Fm-3m CaS(100) grown on P-4m2 InGaP2(100) [zincblende (110)] / ML-r2SCAN+rVV10 (remark: this method failed a lab check) / work of separation (WoS) 0.49 J m⁻²
Fm-3m Pt(111) grown on Im-3m W(100) / ML-r2SCAN+rVV10 (remark: this method failed a lab check) / work of separation (WoS) 5.76 J m⁻²
P63/mmc MgMoN2(0001) on C2/c GdNbO4(010) / ML-r2SCAN+rVV10 (remark: this method failed a lab check) / work of separation (WoS) 1.42 J m⁻²
R-3m PdCoO2(0001) on P3221 SiO2(01-11) / ML-r2SCAN+rVV10 (remark: this method failed a lab check) / work of separation (WoS) 2.42 J m⁻²
P4_2/mnm MgF2(101) grown on Pm-3m TmIn3(111) / ML-r2SCAN+rVV10 (remark: this method failed a lab check) / work of separation (WoS) 0.78 J m⁻²
Fm-3m ZrB12(100) grown on R-3 CaPdF6(11-20) / ML-r2SCAN+rVV10 (remark: this method failed a lab check) / work of separation (WoS) 4.43 J m⁻²
Fm-3m HoAs(100) grown on Pm-3m RuAl(100), lattice match 4 / ML-r2SCAN+rVV10 (remark: this method failed a lab check) / work of separation (WoS) 3.75 J m⁻²
P6_3/mmc Ti2InN(0001) grown on Pnma LaBO3(101) / ML-r2SCAN+rVV10 (remark: this method failed a lab check) / work of separation (WoS) 1.36 J m⁻²
P6/mmm LaGa2(0001) grown on P-3m1 PtSe2(0001) / ML-r2SCAN+rVV10 (remark: this method failed a lab check) / work of separation (WoS) 2.17 J m⁻²
P2_13 ZrOS(110) grown on Fm-3m LaP(100) / ML-r2SCAN+rVV10 (remark: this method failed a lab check) / work of separation (WoS) 0.92 J m⁻²
R32 Ni3Se2(10-11) grown on Pm-3m SrTl(110) / ML-r2SCAN+rVV10 (remark: this method failed a lab check) / work of separation (WoS) 1.50 J m⁻²
I4/mmm In(101) on C2/c SrAl4O7(100) / ML-r2SCAN+rVV10 (remark: this method failed a lab check) / work of separation (WoS) 0.56 J m⁻²
Fm-3m SrO(100) grown on Fd-3m Si(110) / ML-r2SCAN+rVV10 (remark: this method failed a lab check) / work of separation (WoS) 0.96 J m⁻²
Im-3m W(100) grown on P6_3/mmc Zn(0001) / ML-r2SCAN+rVV10 (remark: this method failed a lab check) / work of separation (WoS) 3.77 J m⁻²
Fm-3m Xe(111) on Pm-3m KTaO3(100) / ML-r2SCAN+rVV10 (remark: this method failed a lab check) / work of separation (WoS) 0.14 J m⁻²
Pnma LaBO3(101) grown on I4/mmm Ca4Sb2O(001) / ML-r2SCAN+rVV10 (remark: this method failed a lab check) / work of separation (WoS) 0.90 J m⁻²